Output of a DFT surrogate for known or invented materials.

Calculations on In$_{0.8125}$Ga$_{0.1875}$As/Hg$_{0.0625}$Cd$_{0.9375}$Se$_{0.875}$Te$_{0.125}$ (substrate: Zn$_{0.125}$Cd$_{0.875}$Se(001)) with ML-HSE06 + SOC (remark: this method failed a lab check) yield a barrier height for electrons going from In$_{0.8125}$Ga$_{0.1875}$As to Hg$_{0.0625}$Cd$_{0.9375}$Se$_{0.875}$Te$_{0.125}$ of 0.2 eV.

Calculations on amorphous FeCoB (atomic ratio Fe:Co:B = 78:4:18) with ML-r²SCAN (remark: a learned potential made the glass) yield an energy of formation from the elements of 0.0 eV per atom.

Calculations on amorphous Ga23As25Se52 with ML-r²SCAN+rVV10 (remark: a learned potential made the glass) yield a mass density of 4.6 g/cc.

With ML-r²SCAN, we obtain for orthorhombic Hf$_4$Ti$_4$Ga$_2$WC$_6$ in Pmm2 a mean linear CTE at 300 K of 6 ppm/K.

With ML-r²SCAN, we obtain for Pt3Rh on amorphous SiO2 (remark: a learned potential made the glass) an unrelaxed work of separation of 0.5 J/m^2.

With ML-r²SCAN with HSE06 band edges, we obtain for an oxygen-on-phosphorus substitution (O$_{\mathrm{P}}$) in skutterudite CoP$_3$ (remark: further charges may be stable) a (0/−) level relative to the valence band maximum of 0.0 eV.

With ML-r²SCAN, we obtain for crystalline Ru3Ni on amorphous HfO2 with 4.5 O/nm² between them (remark: a learned potential made the glass; this method failed a lab check) an effective work function of the metal on the dielectric of 5.1 eV.

Calculations on calcium-ferrite-type NaFeSnO$_4$ with ML-r²SCAN+U yield a B$_0$ of 144 GPa.

With ML-r²SCAN+rVV10, we obtain for Rb2NiPt2S4 in Fmmm an estimated band gap of 1.0 eV.

With ML-r²SCAN+rVV10 with HSE06 band edges, we obtain for Pm-3n Mo3Ga(110) on Ibam Ba2ZnAs2(010), fit 2 (remark: this method failed a lab check) an electron barrier height of 0.1 eV.

Calculations on Ba on K's site in K2Pb(SO4)2 in R-3m with ML-r²SCAN with HSE06 band edges (remark: further charges may be stable) yield a (+/0) level relative to the valence band maximum of 5.1 eV.

With ML-HSE06, we obtain for tetragonal CuY$_2$SnP$_4$ in I-42m an enthalpy of formation of -0.8 eV per atom.

With ML-r²SCAN+rVV10 with HSE06 band edges, we obtain for Dy on Cd's site in Cd2TeSe in P-4m2 (remark: further charges may be stable; 4f levels left out) a (+/0) level relative to the valence band maximum of 1.3 eV.

With ML-HSE06, we obtain for a (110) slab of monoclinic (NH$_4$)$_3$Ga$_2$(VO$_4$)$_3$ in C2/c (from the bulk band edges) an IP of 7.9 eV.

With ML-r²SCAN+rVV10, we obtain for monolayer WSSe (S side down)/Co(0001) an unrelaxed work of separation W$_{sep}$ of 1.1 J/m^2.

With ML-r²SCAN, we obtain for hexagonal Co$_4$NiRh in P-6 a B$_0$ of 220 GPa.

With ML-r²SCAN, we obtain for tetragonal Sm$_3$Ni$_2$B$_2$N$_3$ in I4/mmm an intrinsic resistivity at 300 K of 30 μΩ-cm.

With ML-r²SCAN, we obtain for trigonal LiBe$_4$N$_3$ in P3m1 a modulus of rigidity of 146 GPa.

Calculations on a (101) slab of tetragonal ZnAl in I4$_1$/a with ML-r²SCAN yield a work function of 4.2 eV.

Calculations on monoclinic K$_3$RbTc$_2$O$_8$ in C2/m with ML-r²SCAN yield an enthalpy of formation of -1.9 eV per atom.

With ML-r²SCAN+rVV10, we obtain for amorphous Zn$_{43.3}$B$_{3.9}$Y$_{1.5}$O$_{51.3}$ (remark: a learned potential made the glass) an energy of formation from the elements of -1.7 eV per atom.

Calculations on monoclinic C$_6$H$_6$CuN$_2$O$_4$ in C2/c with ML-r²SCAN+U, with HSE06's ε∞ yield a static ε$_r$ of 4.5.

With ML-r²SCAN, we obtain for a (22-1) slab of monoclinic Ba$_3$La(CN$_2$)$_2$F$_5$ in Cm a surface formation energy of 0.6 J/m^2.

Calculations on a silicon-on-antimony substitution (Si$_{\mathrm{Sb}}$) in trigonal CaSb$_2$O$_6$ in P-31m with ML-r²SCAN with HSE06 band edges (remark: further charges may be stable) yield a (0/−) level relative to the valence band maximum of 2.1 eV.